Estimated by a model fitted to DFT

{"formula": "zinc-blende GaAs", "case": "C on As's site next to interstitial F", "xc": "ML-estimated HSE06", "binding energy with the Fermi level at the valence band's top [eV]": 0.81}
{"formula": "SnO2", "case": "diffusing I interstitials in charge state +1, rutile", "xc": "ML-HSE06", "migration barrier [eV]": 0.68}
{"formula": "wurtzite AlN", "case": "Mn_i interstitial beside tin at an aluminum site", "xc": "ML-predicted HSE06", "remark": "shallow levels aren't counted", "-1/-2 transition level relative to the CBM (downward) [eV]": 0}
{"formula": "Ga2O3", "case": "Ba_Ga-V_Ga pair, q = -4, β-phase", "xc": "estimated r2SCAN", "migration barrier [eV]": 2.39}
{"formula": "monoclinic ZrO2", "sg": "P21/c", "case": "Sb atom occupying a Zr site paired with W at a Zr site", "xc": "ML-estimated HSE06", "binding energy (positive if they attract) (Fermi level at the conduction band's bottom) [eV]": -0.09}
{"formula": "HfO2", "case": "As_O bound to a nearest-neighbour O vacancy with charge -1, monoclinic", "xc": "surrogate HSE06", "migration enthalpy [eV]": 3.37}
{"formula": "α-quartz SiO2", "sg": "P3221", "case": "Mg-on-Si substitution directly beside interstitial C", "xc": "ML-HSE06", "binding energy at E_F = the valence band's top [eV]": 2.71}
{"formula": "wurtzite GaN", "case": "one Mg atom in place of a host Ga atom paired with one Cu atom in an interstitial position at nearest-neighbour distance", "xc": "ML-predicted HSE06", "binding energy of the 0 complex [eV]": 0.88}
{"formula": "SiGe, ordered as zinc blende (the real alloy is random)", "case": "P on Si's site next to interstitial Na", "xc": "ML-estimated HSE06", "charge-neutral pair binding energy [eV]": 0.18}
{"formula": "β-Si3N4", "case": "Zn-on-Si substitution adjacent to an interstitial O atom", "xc": "ML-predicted HSE06", "remark": "shallow levels aren't counted", "0/-1 transition level relative to the CBM (downward) [eV]": 4.96}
{"formula": "diamond cubic Si", "sg": "Fd-3m", "case": "complex of interstitial O and interstitial O", "xc": "estimated HSE06", "binding energy evaluated at the conduction band's bottom [eV]": 0.64}
{"formula": "germanium", "case": "P_Ge with a neighbouring V_Ge carrying total charge -2", "xc": "estimated r2SCAN", "migration barrier [eV]": 1.2}
{"formula": "In0.5Ga0.5As, with In and Ga in alternate (001) planes (the real alloy is mostly random)", "case": "As monovacancy with one Ca atom in place of a host In atom as its nearest neighbour", "xc": "surrogate HSE06", "binding energy (positive if they attract) (Ca_In(-1) + v_As(+1) → Ca_In–v_As(0)) [eV]": 0.68}
{"formula": "anatase (TiO2)", "case": "Al atom occupying a Ti site next to substitutional Zn on the Ti sublattice", "xc": "estimated HSE06", "remark": "shallow levels aren't counted", "-1/-3 level, VBM-referenced [eV]": 1.39}
{"formula": "NiSi2", "sg": "Fm-3m", "case": "Mn_Si-V_Si pair, fluorite-type", "xc": "ML-r2SCAN", "migration barrier [eV]": 1.79}
{"formula": "cubic diamond (C)", "case": "complex of a single Bi atom replacing C and a single Na interstitial at nearest-neighbour separation", "xc": "estimated HSE06", "binding energy when E_F lies at the conduction band's bottom [eV]": 2.02}